ML-r2SCAN gives TaAl₅Mn₆ (space group Cmmm) a spin polarisation at Fermi level of -26 %.